# Machine-learning estimates for possibly hypothetical materials

compound  functional  remark  ideal work of separation [J m⁻²]
P4₂/mnm Ti₂N(210)/Pm-3m Ca₃BiN(110)  ML-r2SCAN+rVV10  this method failed a lab check  1.53
Fd-3m Si(110)/R3m RbIO₃(11-20), coincidence cell 2  ML-r2SCAN+rVV10  this method failed a lab check  1.89
P6₃/mmc Ru(10-10)/I-42d CuInS₂(110)  ML-r2SCAN+rVV10  this method failed a lab check  2.55
P-3m1 Co₂AlSi₂(01-11)/Cmc2₁ BaMgF₄(010)  ML-r2SCAN+rVV10  this method failed a lab check  0.47
P-3m1 TiTe₂(0001)/Fd-3m LiGa(111)  ML-r2SCAN+rVV10  this method failed a lab check  0.77
P-3m1 Ge₂Sb₂Te₅(0001)/Pmn2₁ Cu₂HgSiSe₄(010)  ML-r2SCAN+rVV10  this method failed a lab check  0.30
P6322 SrTa4O11(10-12) on Fddd Sc2Te3(001)  ML-r2SCAN+rVV10  this method failed a lab check  0.98
Fm-3m SrCl₂(111)/P2₁/c La₂SiO₅(100)  ML-r2SCAN+rVV10  this method failed a lab check  0.62
P63/m Nb3Se4(11-20) on Cmcm La3TaO7(110)  ML-r2SCAN+rVV10  this method failed a lab check  1.08
Fm-3m HoS(100)/I4/mcm CuAl₂(101)  ML-r2SCAN+rVV10  this method failed a lab check  1.53
R-3m Sb₂Te₂Se(0001)/R-3m Bi₂Te₂Se(0001)  ML-r2SCAN+rVV10  this method failed a lab check  0.31
Fm-3m LiF(100)/R-3m Ca₂PI(0001)  ML-r2SCAN+rVV10  this method failed a lab check  0.12
I4/mmm Mn₂Au(001)/Fm-3m HfN(100)  ML-r2SCAN+rVV10  this method failed a lab check  2.42
Fm-3m LaS(100) on I-42m Cu2ZnGeS4(103), fit 3  ML-r2SCAN+rVV10  this method failed a lab check  1.63
F-43m BP(110)/P4/nmm WO₃(001)  ML-r2SCAN+rVV10  this method failed a lab check  0.91
I4/mcm Fe2B(101) on Ibam V6Si5(010)  ML-r2SCAN+rVV10  this method failed a lab check  4.34